Machine-learning estimates for materials that may not exist

ML-r2SCAN+rVV10 with HSE06 band edges predicts that the point defect V<sub>Zn</sub> in HgZn<sub>3</sub>Se<sub>4</sub> in P-4m2 (defect formation energy minimized over growth conditions) (remark: further charges may be stable) has a formation energy (E<sub>F</sub> = E<sub>g</sub>/2) of 1.1 eV. ML-r2SCAN+rVV10 with HSE06 band edges gives the point defect Pb<sub>i</sub> in PbY<sub>2</sub>Te<sub>4</sub> in C2/m (defect formation energy minimized over growth conditions) (remark: further charges may be stable) a formation energy (E<sub>F</sub> = E<sub>g</sub>/2) of 0.8 eV. an ML model of the study of a defect (r2SCAN+rVV10, against HSE06's band edges) predicts that interstitial Ne in In3W2Se7 in P-6 (remark: further charges may be stable) has a defect formation energy at mid-gap under the most favorable growth conditions of 0.8 eV. an ML model of the study of a defect (r2SCAN, against HSE06's band edges) gives interstitial Cl in BaSr3Ti4O12 in I4mm (remark: further charges may be stable) a defect formation energy at mid-gap under the most favorable growth conditions of 5.5 eV. ML-r2SCAN with HSE06 band edges gives the point defect Zr<sub>i</sub> in PdZrO<sub>3</sub> in P2<sub>1</sub> (defect formation energy minimized over growth conditions) (remark: further charges may be stable) a formation energy (E<sub>F</sub> = E<sub>g</sub>/2) of 5.9 eV. ML-r2SCAN with HSE06 band edges predicts that Al on Hf's site in Bi6HfO8(PO4)2 in C2 (in the growth that favours it most) (remark: further charges may be stable) has a formation energy (E<sub>F</sub> = E<sub>g</sub>/2) of 0.1 eV. an ML model of the study of a defect (r2SCAN, against HSE06's band edges) gives the point defect Au<sub>Si</sub> in Cu<sub>2</sub>ZnSiTe<sub>3</sub>S in Cm (remark: further charges may be stable) a defect formation energy at mid-gap under the most favorable growth conditions of 1.3 eV. ML-r2SCAN with HSE06 band edges predicts that the point defect V<sub>Sr</sub> in SrSc<sub>2</sub>TiO<sub>6</sub> in R3 (defect formation energy minimized over growth conditions) (remark: further charges may be stable) has a formation energy (E<sub>F</sub> = E<sub>g</sub>/2) of 0.4 eV. ML-r2SCAN with HSE06 band edges gives the point defect Cl<sub>O</sub> in diniobium pentoxide in C2/m (defect formation energy minimized over growth conditions) (remark: further charges may be stable) a formation energy (E<sub>F</sub> = E<sub>g</sub>/2) of 0.1 eV. an ML model of the study of a defect (r2SCAN, against HSE06's band edges) gives the point defect Mg<sub>i</sub> in InGa<sub>2</sub>AlO<sub>6</sub> in C2/c (remark: further charges may be stable) a defect formation energy at mid-gap under the most favorable growth conditions of 0.9 eV. ML-r2SCAN with HSE06 band edges gives the point defect Li<sub>Sn</sub> in copper zinc tin selenide in I-4 (defect formation energy minimized over growth conditions) (remark: further charges may be stable) a formation energy (E<sub>F</sub> = E<sub>g</sub>/2) of 1.6 eV. ML-r2SCAN with HSE06 band edges predicts that the point defect Al<sub>Zr</sub> in Mg<sub>4</sub>ZrN<sub>4</sub> in P-1 (defect formation energy minimized over growth conditions) (remark: further charges may be stable) has a formation energy (E<sub>F</sub> = E<sub>g</sub>/2) of 0.7 eV. ML-r2SCAN+rVV10 with HSE06 band edges predicts that the point defect V<sub>Ag</sub> in AgScTeS in Cc (defect formation energy minimized over growth conditions) (remark: further charges may be stable) has a formation energy (E<sub>F</sub> = E<sub>g</sub>/2) of 0.0 eV. an ML model of the study of a defect (r2SCAN, against HSE06's band edges) gives the point defect H<sub>i</sub> in hafnium titanate in P-1 (remark: further charges may be stable) a defect formation energy at mid-gap under the most favorable growth conditions of 0.2 eV. an ML model of the study of a defect (r2SCAN, against HSE06's band edges) predicts that the point defect H<sub>i</sub> in double perovskite calcium magnesium tungstate (remark: further charges may be stable) has a defect formation energy at mid-gap under the most favorable growth conditions of 0.3 eV. ML-r2SCAN with HSE06 band edges gives the point defect Hf<sub>Y</sub> in diyttrium triselenide in C2/m (defect formation energy minimized over growth conditions) (remark: further charges may be stable) a formation energy (E<sub>F</sub> = E<sub>g</sub>/2) of -0.5 eV.